Rough figures, taken from calculations and perturbed at random.

This section concerns a Ba atom occupying a Hf lattice site complexed with a Ta atom occupying a Hf lattice site in m-HfO2, whose transition level above valence band (-2/-3) in approximate PBE0 is about 5.97 eV.
According to approximate HSE06, the transition level above valence band (0/-1) for a F atom occupying a C lattice site complexed with a F interstitial in 4H-CSi (remark: at or just beyond a band edge in HSE06) equals 3.12 eV.
We report the approximate HSE06 transition level above valence band (-1/-2) for a tungsten divacancy in 2H-S2W (remark: v_W–v_W(-2) may not be converged; the host may rearrange around v_W–v_W(-1)) as about 1.04 eV.
Applied to an Al atom occupying a Si lattice site complexed with a missing Si atom in 4H-CSi (remark: Al_Si–v_Si can rearrange into a lower defect), approximate r2SCAN gives the transition level above valence band (-2/-3) as about 1.73 eV.
The approximate PBE0 prediction for the transition level above valence band (+2/+1) of Sc on Hf's site next to Si on Hf's site in monoclinic HfO2 (P21/c) (remark: the host may rearrange around Sc_Hf–Si_Hf(+1)) is about 0.7 eV.
Based on approximate PBE0, the transition level above valence band (+7/+5) for a C atom occupying an O lattice site complexed with a F atom occupying an O lattice site in ordered Hf0.5Zr0.5O2 (Pc, ordered alloy structure) (remark: the host may rearrange around C_O–F_O(+7); C_O–F_O(+7) may not be converged; the host may rearrange around C_O–F_O(+5)) is estimated at 2.5 eV.
Approximate HSE06 transition level above valence band (+3/+2) for a Ga self-interstitial in hexagonal GaN: 2.17 eV.
Modelling a C atom occupying an O lattice site complexed with a F interstitial in alpha-quartz O2Si (remark: C_O–F_i(-3) can rearrange into a lower defect; C_O–F_i(-3) may not be converged; C_O–F_i can rearrange into a lower defect) with approximate r2SCAN, one finds that the transition level above valence band (-1/-3) is 5.69 eV.
With approximate HSE06, the transition level above valence band (-2/-3) for a Li atom occupying a Ga lattice site complexed with a N atom occupying an O lattice site in monoclinic Ga2O3 is 4.13 eV.
For the transition level above valence band (-1/-2) for a gallium–nitrogen divacancy in wurtzite GaN (P6_3mc), the approximate r2SCAN value is 1.65 eV.
Using approximate HSE06, we find that the transition level above valence band (+4/+3) for a N atom occupying an O lattice site complexed with a missing Al atom in theta-Al2O3 (remark: N_O–v_Al(+4) may not be converged; N_O–v_Al can rearrange into a lower defect) is 0.3 eV.
[approximate HSE06] The transition level above valence band (+1/0) for Al on Si's site next to B on Si's site in β-Si3N4 (P63/m) (remark: the host may rearrange around Al_Si–B_Si(+1)) is about 0.10 eV.
Note that the approximate r2SCAN transition level above valence band (+2/+1) for a vacancy of O next to a vacancy of Ti in tetragonal SrTiO3 (I4/mcm) (remark: sensitive to the host's soft mode; the perfect host can distort, which the reference lacks; the host may rearrange around v_O–v_Ti(+2); a lower state of v_O–v_Ti(+2) may be missing; the host may rearrange around v_O–v_Ti(+1)) is 0.4 eV.
For a system consisting of N on O's site next to Si on Ga's site in beta-Ga2O3 (C2/m) (remark: the host may rearrange around N_O–Si_Ga(+6); N_O–Si_Ga(+6) may not be converged; N_O–Si_Ga(+5) is lower with its parts further apart; N_O–Si_Ga(+5) has rearranged away from the named sites; the host may rearrange around N_O–Si_Ga(+5); N_O–Si_Ga(+5) may not be converged), the approximate HSE06 transition level above valence band (+6/+5) is about 0.41 eV.
